* monoclinic La4B4I5 in C2/m, monoclinic: ML-r2SCAN+rVV10 free-carrier plasma frequency 1.50 eV
* tetragonal Ga2CuBiRh3 in P4222, tetragonal: ML-r2SCAN+rVV10 free-carrier plasma frequency 3.63 eV
* orthorhombic Ca4Au3Ge in Pmm2, orthorhombic: ML-r²SCAN free-carrier plasma frequency 3.40 eV
* La4PdAu3 in Pmm2: ML-r²SCAN free-carrier plasma frequency 3.94 eV
* cubic La3SiBr3 in I4132, cubic: ML-r2SCAN+rVV10 free-carrier plasma frequency 1.55 eV
* monoclinic SnV2O6 in C2/m, monoclinic: ML-r²SCAN intraband plasma energy at the r2SCAN level 1.41 eV
* tetragonal C3Al2 in P4/mbm, tetragonal: ML-r²SCAN free-carrier plasma frequency 2.88 eV
* rhombohedral Pb2SiAs in R-3m, rhombohedral: ML-r²SCAN free-carrier plasma frequency 7.02 eV
* orthorhombic Co3Ta2Se8 in Pbam, orthorhombic: ML-r²SCAN free-carrier plasma frequency 1.19 eV
* orthorhombic La4GeSbS2 in Ima2, orthorhombic: ML-r2SCAN+rVV10 free-carrier plasma frequency 2.92 eV
* monoclinic Y5Al2Ga3Ni5 in Cm, monoclinic: ML-r²SCAN free-carrier plasma frequency 2.99 eV
* trigonal ZrHf2Pd3 in P-3m1, trigonal: ML-r²SCAN free-carrier plasma frequency 3.89 eV